Estimates from a network trained on simulations for materials that may not exist (not first-principles results):

AgBi3 intermetallic (space group Cmce, no. 64), (110) slab / ML-RPBE / adsorption energy of OH calculated with the RPBE functional: 0.5 eV
C2/c BiVO4(010)/Fd-3m HfMo2(100) stack / ML-r2SCAN+rVV10 (remark: this method failed a lab check) / separation work: 3.4 J/m2